Estimated by a model fitted to DFT

formula	method	remark	W_sep [J/m2]
Pnnm Pd2B(010) on Im-3m Ta(110)	ML-r2SCAN+rVV10	-	4.32
ScGe (010)/SrPd2 (110)	ML-r2SCAN+rVV10	-	2.53
Pnnm CuSe2(010) on Fm-3m SrO(100)	ML-r2SCAN+rVV10	this method failed a lab check: work of separation	0.46
CaGa4O7 (20-1)/BaMg2As2 (0001)	ML-r2SCAN+rVV10	-	2.11
CaO (100)/cubic GaN (100)	ML-r2SCAN+rVV10	-	1.45
Pm-3m ScRh3(110) on P63/mmc Zr(0001)	ML-r2SCAN+rVV10	-	5.23
Nb2AlC (0001)/TaS2 (0001)	ML-r2SCAN+rVV10	-	3.02
MnPt (110)/Pt (111)	ML-r2SCAN+rVV10	-	4.29
Pm-3m HfRu(110) on P-3m1 Mg3Sb2(10-11)	ML-r2SCAN+rVV10	this method failed a lab check: work of separation	1.89
In (110)/Th2N2Te (103)	ML-r2SCAN+rVV10	this method failed a lab check: work of separation	0.79
Ag (110)/LiRhO2 (10-14)	ML-r2SCAN+rVV10	this method failed a lab check: work of separation	1.45
CdCl2 (0001)/MgGeAs2 (110)	ML-r2SCAN+rVV10	-	0.18
Pnma PdSi(101) on P4/mmm NbRu(101)	ML-r2SCAN+rVV10	-	3.53
Mo2C (111)/BaCu4S3 (021)	ML-r2SCAN+rVV10	this method failed a lab check: work of separation	2.54
BiGaO3 (010)/ZnSnF6 (01-12)	ML-r2SCAN+rVV10	-	0.31
Nd2O3 (01-11)/CaGe2O5 (100)	ML-r2SCAN+rVV10	-	1.4
Ni3Sn4 (100)/CaO2 (001)	ML-r2SCAN+rVV10	this method failed a lab check: work of separation	2.11
Ga4GeO8 (20-1)/BaZrO3 (100)	ML-r2SCAN+rVV10	-	0.71
ScSe (100)/Pd4Se (110)	ML-r2SCAN+rVV10	-	2.77
Ag (100)/TiTe2 (0001)	ML-r2SCAN+rVV10	-	1.01
Ca3Ti2O7 (100)/CaTiO3 (010)	ML-r2SCAN+rVV10	-	2.96
VTc (111)/Pt (111)	ML-r2SCAN+rVV10	-	5.24
CuAu (001)/ScPt3 (100)	ML-r2SCAN+rVV10	-	4.64
MgIn2S4 (100)/NdSF (001)	ML-r2SCAN+rVV10	-	0.59